Properties predicted by machine learning for materials that may not exist (not first-principles results).

1. Al2In4SeS2F12 in P1: ML-r2SCAN shifted to the HSE06 gap direct absorption at 589 nm 0.0 per μm
2. Ca$_{2}$ZnBi$_{6}$B$_{12}$O$_{30}$ in P2$_{1}$/c: ML-r2SCAN shifted to the HSE06 gap direct absorption at 589 nm 0.0 per μm
3. Sr5Th3F22 in P21212: ML-r2SCAN shifted to the HSE06 gap direct absorption at 589 nm 0.0 per μm
4. BiGaO3 in Pmc21: ML-r2SCAN shifted to the HSE06 gap direct absorption at 589 nm 0.0 per μm
5. Ba2NiAlF9 in Pnma: ML-r2SCAN shifted to the HSE06 gap direct absorption at 589 nm 0.0 per μm
6. In$_{3}$AlP$_{4}$ (indium aluminum phosphide) in P$\bar{4}$3m: ML-r2SCAN shifted to the HSE06 gap direct absorption at 589 nm 1.4 per μm
7. AlNbO$_{3}$ (aluminum niobium oxide) in P$\bar{6}$m2: ML-r2SCAN+rVV10 shifted to the HSE06 gap direct absorption at 589 nm 0.0 per μm
8. HgGa$_{2}$Cl$_{8}$ (mercury gallium chloride) in C2/m: ML-r2SCAN+rVV10 shifted to the HSE06 gap direct absorption at 589 nm 0.0 per μm
9. Ba$_{6}$In$_{3}$BiTe$_{4}$Se$_{8}$ in P$\bar{1}$: ML-r2SCAN shifted to the HSE06 gap + spin-orbit coupling direct absorption at 589 nm 4.2 per μm
10. Po3As4PbW2O24 in P21: ML-r2SCAN shifted to the HSE06 gap direct absorption at 589 nm 0.0 per μm
11. Sm$_{2}$Tl$_{3}$Ge$_{5}$Bi$_{3}$O$_{14}$ in P$\bar{1}$: ML-r2SCAN shifted to the HSE06 gap + spin-orbit coupling direct absorption at 589 nm 0.1 per μm
12. RbNaPb$_{2}$I$_{6}$ (rubidium sodium lead iodide) in R3: ML-r2SCAN shifted to the HSE06 gap + spin-orbit coupling direct absorption at 589 nm 2.9 per μm
13. KSc$_{3}$Bi$_{9}$B$_{3}$Se$_{23}$ in P2$_{1}$/c: ML-r2SCAN+rVV10 shifted to the HSE06 gap direct absorption at 589 nm 2.3 per μm
14. Ti$_{7}$Mn$_{8}$Ni$_{2}$H$_{42}$F$_{6}$ in P31m: ML-r2SCAN+U shifted to the HSE06 gap direct absorption at 589 nm 1.6 per μm
15. Cr$_{3}$CdSiGeO$_{10}$ in P4/nmm: ML-r2SCAN+U shifted to the HSE06 gap direct absorption at 589 nm 1.8 per μm
16. CsThP$_{3}$O$_{10}$ in P2$_{1}$2$_{1}$2$_{1}$: ML-r2SCAN shifted to the HSE06 gap direct absorption at 589 nm 0.0 per μm